Properties predicted by machine learning for possibly hypothetical materials (not first-principles results):

[ML-r²SCAN] distrontium silicate in #139, (211) slab: ionization potential (IP) = 4.40 eV
[ML-r²SCAN+rVV10 with HSE06 band edges] Zn2SiS4 in I-42m, S on Si's site, in the growth that favours it most (remark: further charges may be stable): defect formation energy E^f for a mid-gap Fermi level = 2.73 eV